Properties predicted by machine learning for known or invented materials (not first-principles results):

1. intermetallic CaIr2Zn4 (I422): ML-DFT-r2SCAN reflectivity at 650 nm 53 %